ML estimates (not first-principles results)

[ML-DFT-r2SCAN] trigonal Bi1 Ir1 Mg1 O6 [P-31c, no. 163]: bulk modulus = 124 GPa
[ML-r2SCAN with HSE06 band edges] La2O2S [P-3m1], interstitial S, in the growth that favours it most (remark: further charges may be stable): formation energy with Fermi level in mid gap = 2.41 eV